Machine-learning estimates, not calculations

At the ML-HSE06 level, Mn on Ga's site next to Mn on Ga's site in wurtzite GaN (remark: shallow levels aren't counted) shows a transition level above valence band (-1/-2) of 2.3 eV.
At the ML-predicted HSE06 level, Ta on Al's site next to a vacancy of Al in B3 AlAs (remark: shallow levels aren't counted) shows a transition level for 0/-1 relative to the VBM of 0.79 eV.
At the estimated HSE06 level, the Ag_Hf-La_Si complex in hafnon (HfSiO4) (remark: shallow levels aren't counted) shows a thermodynamic -2/-3 level above the valence band of 2.48 eV.
According to ML-predicted HSE06, Sr on Al's site next to interstitial H in sapphire (Al2O3) (remark: shallow levels aren't counted) has an energy of the +1/0 transition above the valence band top of 0.82 eV.
According to ML-predicted HSE06, a nearest-neighbor pair of the Ge vacancy and K at a Ge site in rutile GeO2 (remark: shallow levels aren't counted) has a -5/-6 level, VBM-referenced of 2.92 eV.
At the estimated HSE06 level, the Li interstitial and the H_i defect on neighbouring sites in diamond cubic Si (remark: shallow levels aren't counted) shows a +2/0 thermodynamic level (from VBM) of 0.09 eV.
According to ML-estimated HSE06, the 1NN complex of a single La atom replacing Hf with the F_i defect in baddeleyite-type HfO2 (remark: shallow levels aren't counted) has a ε(0/-2) above the valence band maximum of 1.69 eV.
According to estimated HSE06, Cd on Ca's site next to Sn on Ca's site in CaF2 [Fm-3m] (remark: shallow levels aren't counted) has a location of ε(0/-2) above the valence band edge of 8.19 eV.
At the ML-estimated HSE06 level, the O_C-Fe_i pair in 3C-SiC (remark: shallow levels aren't counted) shows a thermodynamic charge transition level (+3/+2) from the valence band of 0.23 eV.
At the ML-estimated HSE06 level, P replacing a La atom next to an O vacancy in hexagonal La2O3 [P-3m1] (remark: shallow levels aren't counted) shows a thermodynamic charge transition level (+2/+1) from the valence band of 3.8 eV.
According to ML-predicted HSE06, the 1NN complex of an extra Cu atom between lattice sites with one O atom in place of a host N atom in cubic BN (remark: shallow levels aren't counted) has a transition level above valence band (+3/+2) of 0.16 eV.
At the ML-predicted HSE06 level, the Al_Zn-In_Zn pair in zinc-blende ZnS (remark: shallow levels aren't counted) shows a +2/+1 thermodynamic level (from VBM) of 2.76 eV.
According to estimated HSE06, the Te_Ge-V_Ge pair in Ge-I (remark: shallow levels aren't counted) has an energy of the +1/0 transition above the valence band top of 0.02 eV.
At the ML-HSE06 level, a silicon substitutional on aluminum adjacent to the vanadium interstitial in rhombohedral LaAlO3 (remark: shallow levels aren't counted) shows a (4+/3+) defect level above the top of the valence band of 2.2 eV.
According to ML-estimated HSE06, Be on Zn's site next to interstitial Cr in InGaZnO4 [P2/m] (an ordered alloy) (remark: shallow levels aren't counted) has a E(+3/+2) − E_VBM of 1.33 eV.
According to ML-estimated HSE06, one Ge atom in place of a host Al atom in the first coordination shell of substitutional Na on the Al site in wurtzite AlN (remark: shallow levels aren't counted) has a (+2/+1) level measured from the valence band maximum of 0.03 eV.
At the ML-estimated HSE06 level, the nearest-neighbour configuration of substitutional Zn on the W site and Sc substituting for W in 2H-WSe2 (remark: shallow levels aren't counted) shows a position of the -2/-3 level above the VBM of 1.22 eV.